ML-r²SCAN+rVV10 gives (ZnO)0.495(SnO2)0.407(Ga2O3)0.099 glass (remark: a learned potential made the glass) a gravimetric density of 6.0 g/cm3.
ML-r²SCAN and r²SCAN+rVV10 predicts that tetragonal Cu2BeSiSe4 (I-42m) has an ε_∞ of 7.9.
ML-r2SCAN meta-GGA gives tetragonal PtAu2 (I4/mmm) a compression modulus of 190 GPa.
ML-r2SCAN meta-GGA predicts that the (11-1) surface plane of monoclinic AcH2PO3 (P21/c) has a VBM depth below vacuum of 6.4 eV.
ML-r2SCAN meta-GGA gives orthorhombic Ra5Mg3TaMoN9 (Cmme) a m_e* of 0.8 m_e.
ML-r²SCAN+rVV10 predicts that a film of Sr(111) on Mo-ended A15-structured Mo3Si(110) (remark: this method failed a lab check) has a separation work of 2.1 J/m2.
ML-r2SCAN meta-GGA predicts that a dilute Ga solute in Pd (Fm-3m) has a solution energy relative to the elemental solute of -2.0 eV.
ML-HSEsol gives rhombohedral Y3AsO6 (R3) an estimated band gap of 4.4 eV.
ML-r2SCAN meta-GGA predicts that Ba and Y on each other's sites in BaY2Si3O10 (P21/m) (charge: 0) has a site-exchange energy for two neighboring atoms of 2.5 eV.
ML-r²SCAN with HSE06 band edges predicts that Pt2Ge on AlN(000-1) (remark: this method failed a lab check) has an n-type Schottky barrier height of 3.1 eV.
ML-r2SCAN meta-GGA gives a SbW/Al2O3 gate stack (remark: a learned potential made the glass; this method failed a lab check) an effective metal work function of 4.6 eV.
ML-r²SCAN+rVV10 predicts that orthorhombic RbBH16C15 (Cmme) (temperature: 300) has an isotropic average of the lattice thermal conductivity tensor at 300 K without isotopic disorder (phonon Boltzmann equation, r2SCAN meta-GGA) of 1.2 W/mK.